Estimated by a model fitted to DFT

{"formula": "tetragonal rutile SnO2", "case": "In_Sn-S_O complex", "xc": "ML-HSE06", "remark": "shallow levels aren't counted", "transition level above valence band (+1/-1) [eV]": 1.77}